Surrogate-model predictions

Calculations on a cubic YIr2(110)/TiO2(101) (I41/amd) junction with ML-r²SCAN+rVV10 (remark: this method failed a lab check: work of separation) yield a work of interfacial separation of 1.88 J/m². With ML-r²SCAN+rVV10, we obtain for Fm-3m Ag(111) on Cmcm Ca3VN3(001) (remark: this method failed a lab check: work of separation) a work of interfacial separation of 1.48 J/m². Calculations on a cubic Li2S(110)/hexagonal PbI2(0001) [4H polytype] junction with ML-r²SCAN+rVV10 yield a work of interfacial separation of 0.21 J/m². Calculations on Pnnm InS(100) on Fd-3m Si(100) with ML-r²SCAN+rVV10 yield a work of interfacial separation of 1.63 J/m². With ML-r²SCAN+rVV10, we obtain for a cubic VN(100)/orthorhombic CsS(101) junction (remark: this method failed a lab check: work of separation) a work of interfacial separation of 0.53 J/m². Calculations on a monoclinic Ni3Sn4(100)/hexagonal VB2(10-11) junction with ML-r²SCAN+rVV10 yield a work of interfacial separation of 3.06 J/m². With ML-r²SCAN+rVV10, we obtain for a cubic Ir(110)/B2 TmTl(110) junction a work of interfacial separation of 4.55 J/m². Calculations on a tetragonal CuAu(110)/orthorhombic FeAl6(100) junction with ML-r²SCAN+rVV10 yield a work of interfacial separation of 2.86 J/m². Calculations on the C40-structured TaSi2(11−21)–Cu(111) interface with ML-r²SCAN+rVV10 (remark: this method has passed no lab check, and failed one on pairs that react) yield a work of separation (WoS) of 3.44 J/m². Calculations on I4/mmm Pt2Si(100) on Fm-3m Ca(100) with ML-r²SCAN+rVV10 yield a work of interfacial separation of 2.97 J/m². With ML-r²SCAN+rVV10, we obtain for a cubic LaPt2(110)/tetragonal Bi2O2Se(103) junction (remark: this method failed a lab check: work of separation) a work of interfacial separation of 1.89 J/m². With ML-r²SCAN+rVV10, we obtain for Pcca BiGaO3(010) on Cmc21 Ca3Ti2O7(110) a work of interfacial separation of 0.66 J/m². Calculations on a rhombohedral PtTe(0001)/trigonal Pr2O2Se(0001) junction with ML-r²SCAN+rVV10 (remark: this method failed a lab check: work of separation) yield a work of interfacial separation of 0.76 J/m². Calculations on a body-centered cubic W(110)/hexagonal Ta5N6(0001) junction with ML-r²SCAN+rVV10 yield a work of interfacial separation of 2.96 J/m². Calculations on a hexagonal LaGa2(10-11)/cubic Si(100) junction with ML-r²SCAN+rVV10 (remark: this method failed a lab check: work of separation) yield a work of interfacial separation of 1.88 J/m². With ML-r²SCAN+rVV10, we obtain for a 3C-Ag(110)/cubic ZrN(100) junction a work of interfacial separation of 1.6 J/m². Calculations on a tetragonal Mo2N(001)/body-centered cubic Mo(110) junction with ML-r²SCAN+rVV10 yield a work of interfacial separation of 4.33 J/m². Calculations on a body-centered cubic W(100)/tetragonal Cu2ZnSnSe4(001) junction with ML-r²SCAN+rVV10 (remark: this method failed a lab check: work of separation) yield a work of interfacial separation of 3.31 J/m². With ML-r²SCAN+rVV10, we obtain for a trigonal Ta2C(0001)/tetragonal Pt3Ge(211) junction a work of interfacial separation of 5.23 J/m². With ML-r²SCAN+rVV10, we obtain for a hexagonal TiB2(10-12)/orthorhombic CaCl2(110) junction (remark: this method failed a lab check: work of separation) a work of interfacial separation of 0.93 J/m². With ML-r²SCAN+rVV10, we obtain for a hexagonal Ti2AlC(0001)/hexagonal Hf5Si3(0001) junction a work of interfacial separation of 4.29 J/m². With ML-r²SCAN+rVV10, we obtain for a tetragonal K2MgH4(001)/cubic BaS(100) junction a work of interfacial separation of 0.27 J/m². With ML-r²SCAN+rVV10, we obtain for an orthorhombic WTe2(001)/hexagonal Tc(0001) junction a work of interfacial separation of 1.68 J/m². Calculations on Pt3Sn(111) on PbF2(110) (fluorite structure) with ML-r²SCAN+rVV10 (remark: this method failed a lab check: a work of adhesion's change between two substrates) yield a work of separation (WoS) of 0.62 J/m². Calculations on P212121 BaSiO3(001) on Amm2 KNbO3(100) with ML-r²SCAN+rVV10 yield a work of interfacial separation of 0.64 J/m². Calculations on a NiAs-type RhTe(10-10)/tetragonal Pd4S(100) junction with ML-r²SCAN+rVV10 yield a work of interfacial separation of 2.03 J/m². Calculations on a body-centered cubic Nb(100)/tetragonal AgAlSe2(101) junction with ML-r²SCAN+rVV10 (remark: this method failed a lab check: work of separation) yield a work of interfacial separation of 2.64 J/m². With ML-r²SCAN+rVV10, we obtain for a tetragonal TiAlN2(001) [rock salt (100)]/monoclinic NbAs2(20-1) junction a work of interfacial separation of 1.89 J/m². With ML-r²SCAN+rVV10, we obtain for RuAl(110) on LaInO3(001) (orthorhombic perovskite structure) (remark: this method failed a lab check: a work of adhesion's change between two substrates) a work of separation (WoS) of 2.22 J/m². With ML-r²SCAN+rVV10, we obtain for the monoclinic tungsten trioxide-structured WO3(−101)–Co(0001) interface (remark: this method failed a lab check: a work of adhesion's change between two substrates) a work of separation (WoS) of 1.04 J/m². With ML-r²SCAN+rVV10, we obtain for a face-centered cubic Au(100)/hexagonal CuScO2(11-22) junction (remark: this method failed a lab check: work of separation) a work of interfacial separation of 1.38 J/m². With ML-r²SCAN+rVV10, we obtain for a body-centered cubic Mo(100)/monoclinic TiO(20-1) junction a work of interfacial separation of 3.02 J/m².